AlSb [Pm-3n], (100) surface / ML-r²SCAN+rVV10 / surface energy: 0.45 J/m²
ML ZrS2 contacted by TaN(100) / ML-r²SCAN+rVV10 / unrelaxed work of separation: 2.10 J/m²
MgMnScO4 [P4/nmm] / ML-HSE06 / estimated band gap: 2.30 eV
Cu3P2O8 [P-1], (001) surface / ML-r²SCAN+U+rVV10 / ionization potential: 7.32 eV
Cd6GeSe8 [Fm-3m] / ML-r2SCAN / formation energy: -0.56 eV per atom
TmCrGe [Imma] / ML-PBEsol / resistivity at 300 K: 83 μΩ cm
RhIr6Si2 [P-62m] / ML-r²SCAN+rVV10 / shear modulus: 108 GPa
ML BiOCl contacted by Rh(110) / ML-r²SCAN+rVV10 / unrelaxed work of separation: 0.87 J/m²